Surrogate-model predictions

| Compound | System | Functional | Result |
|---|---|---|---|
| bulk hexagonal BN | complex of Be replacing a B atom and a F_i interstitial | surrogate HSE06 | stabilization energy of the pair in Be_B(-1) + F_i(-1) → Be_B–F_i(-2) -0.56 eV |
| monoclinic HfO2 | In at a site normally held by Hf directly beside the Te_O substitutional defect | surrogate HSE06 | binding energy of the complex formed via In_Hf(-1) + Te_O(+4) → In_Hf–Te_O(+3) 1.79 eV |